Values estimated by a neural network:

Task: estimate the ML-r2SCAN+rVV10 result for the (130) facet of lanthanum dititanate (La2Ti2O7) (Cmc21).
Answer: ionization potential 5.75 eV

Q: What does ML-r²SCAN give for the (01-12) surface of Co3Ni4H3 (R-3m)?
A: The surface energy is 1.74 J/m².

Q: What does ML-r2SCAN+rVV10 with HSE06 band edges give for the La_Ca defect in ordered Sr0.5Ca0.5Se (P4/nmm) (remark: further charges may be stable)?
A: The transition level above valence band (+1/0) is 2.95 eV.

Q: What does ML-r²SCAN give for the neutral V_Sn defect in Ba5Pt5Sn (P-6m2) (Sn-rich)?
A: The defect formation energy is 1.93 eV.

Task: estimate the ML-DD-r2SCANH result for Sc4Ti3O12 (P-1).
Answer: predicted band gap 5.11 eV

Q: What does ML-r²SCAN give for HfSiNi2 (P4/mmm)?
A: The plasma frequency is 4.70 eV.

Q: What does ML-r2SCAN+rVV10 give for V as a dilute alloying solute in antimony (Sb) (R-3m)?
A: The heat of solution from its element is 1.04 eV.

Q: What does ML-r2SCAN+rVV10 give for WSeS (P321)?
A: The predicted band gap is 1.08 eV.

Q: What does ML-r2SCAN with HSE06 band edges give for Ga vacancy in Ga3YN4 (P-43m) (remark: further charges may be stable)?
A: The transition level above valence band (0/-1) is 1.56 eV.

Q: What does ML-r2SCAN+rVV10 give for a rhodium(111)/sodium oxide (111) stack (remark: this method failed a lab check)?
A: The work of separation is 0.69 J/m².

Task: estimate the ML-GGA-PBEsol result for Au2PtPd3 (P63/mmc).
Answer: bulk modulus 202 GPa

Q: What does ML-r²SCAN give for the (001) facet of YTiO3 (Pnma)?
A: The surface energy is 1.46 J/m².